Approximate values from a learned model for materials that may not exist (not first-principles results).

Task: estimate the ML-r2SCAN result for Pd5ScSi (space group P4/mmm).
Answer: solar absorptance of an opaque sample 45.0 %

Q: What does ML-r2SCAN+rVV10 give for Co3In2Sb11Sr5 (space group P-3)?
A: The solar absorptance of an opaque sample is 52.1 %.

Q: What does ML-r2SCAN give for CrFeP2Sc (space group I-4m2)?
A: The solar absorptance of an opaque sample is 47.7 %.

Q: What does ML-r2SCAN give for Al3Co9La4PdRh (space group Pm)?
A: The solar absorptance of an opaque sample is 41.3 %.

Task: estimate the ML-r2SCAN result for NbV11 (space group Cmmm).
Answer: solar absorptance of an opaque sample 37.2 %

Q: What does ML-r2SCAN give for Ca2HfPd6Ti (space group Imma)?
A: The solar absorptance of an opaque sample is 44.8 %.

Q: What does ML-r2SCAN give for As3La2Mo (space group Immm)?
A: The solar absorptance of an opaque sample is 55.4 %.

Q: What does ML-r2SCAN give for Lu5Rh3 (space group P63/mcm)?
A: The solar absorptance of an opaque sample is 40.7 %.

Task: estimate the ML-r2SCAN result for NbSc4Ca (space group C2/m).
Answer: solar absorptance of an opaque sample 43.0 %

Q: What does ML-r2SCAN give for Mg3In2Co2 (space group R-3m)?
A: The solar absorptance of an opaque sample is 42.2 %.

Task: estimate the ML-r2SCAN+rVV10 result for HfPd2S3 (space group P21/m).
Answer: solar absorptance of an opaque sample 63.3 %

Task: estimate the ML-r2SCAN result for Cu2PdSi4Ti (space group P4mm).
Answer: solar absorptance of an opaque sample 40.7 %

Q: What does ML-r2SCAN give for AsTe3Zr3 (space group P63/m)?
A: The solar absorptance of an opaque sample is 57.5 %.

Task: estimate the ML-r2SCAN result for La2YGa2Ir11 (space group Pnc2).
Answer: solar absorptance of an opaque sample 34.8 %

Task: estimate the ML-r2SCAN result for Ba3Ag2Sn (space group Cmmm).
Answer: solar absorptance of an opaque sample 49.1 %

Q: What does ML-r2SCAN give for Al2MgPt2Sc (space group P-3m1)?
A: The solar absorptance of an opaque sample is 35.8 %.

Q: What does ML-r2SCAN give for TaNiPt (space group Ama2)?
A: The solar absorptance of an opaque sample is 49.7 %.

Q: What does ML-r2SCAN give for KNb3Se3 (space group P63/m)?
A: The solar absorptance of an opaque sample is 64.3 %.

Task: estimate the ML-r2SCAN result for Ba6Co3IrSi3 (space group P41).
Answer: solar absorptance of an opaque sample 53.6 %

Q: What does ML-r2SCAN give for CrRu5Ta6 (space group Cc)?
A: The solar absorptance of an opaque sample is 40.9 %.

Task: estimate the ML-r2SCAN result for NiS6Th3 (space group R-3).
Answer: solar absorptance of an opaque sample 75.2 %

Task: estimate the ML-r2SCAN result for PtRh2Zn8 (space group Immm).
Answer: solar absorptance of an opaque sample 37.0 %

Task: estimate the ML-r2SCAN result for CaRu2ZnC (space group Cmcm).
Answer: solar absorptance of an opaque sample 43.0 %

Q: What does ML-r2SCAN+U give for BiCa2CrN6 (space group Fm-3m)?
A: The solar absorptance of an opaque sample is 56.8 %.